A fitted model's guesses for known or invented materials.

With ML-r2SCAN, we obtain for BaFeGaO<sub>4</sub> (barium iron gallium oxide) (space group Cmc2<sub>1</sub>) (temperature: 300) a r2SCAN-BTE orientationally averaged lattice thermal conductivity at 300 K in the isotopically pure limit of 3.03 W/m-K. With ML-r2SCAN, we obtain for Ca1 O6 Se1 Ti1 (space group P312) (300 K) a κ<sub>L</sub> (isotopically pure) of 6.9 W/m-K.